## MgCu₂₃Al₈ (space group #225)
ML-HSE06 hybrid DFT results
predicted E_g: 0.00 eV

## MgFe3Te4 (space group Pmc21), (102) surface
ML-r2SCAN meta-GGA results
specific surface energy: 0.29 J/m^2

## Fr₄DyTm₃Zr₃TiSe₁₆ (space group #17)
ML-r²SCAN+rVV10 results
ΔE_f: -1.79 eV per atom

## CuCrSe4 (space group P21/c)
ML-r2SCAN meta-GGA results
compression modulus: 72 GPa